# A fitted model's guesses for known or invented materials

crystal, method, remark, static relative permittivity
non-crystalline TiO2-Ga2O3 (molar ratio 92.5:7.5), ML-r2SCAN, a learned potential made the glass, 28.0
non-crystalline S90Sn10, ML-r2SCAN, a learned potential made the glass, 6.31
amorphous Hf82Al18 oxynitride with 35% N, ML-r2SCAN, a learned potential made the glass, 21.1
amorphous Zr54Bi24Si22 oxide, ML-r2SCAN, a learned potential made the glass, 18.9
non-crystalline HfO2-ZrO2-Ga2O3-SiO2 (molar ratio 49.5:28.6:9.9:12.1), ML-r2SCAN, a learned potential made the glass, 16.7
non-crystalline SnO2-ZnO-Al2O3-HfO2 (molar ratio 39.3:39.3:9.3:12), ML-r2SCAN, a learned potential made the glass, 14.1
non-crystalline Te66Ga21Ge9Se4, ML-r2SCAN, a learned potential made the glass, 22.7
non-crystalline HfO2-La2O3-Nb2O5 (molar ratio 83:12.3:4.7), ML-r2SCAN, a learned potential made the glass, 20.9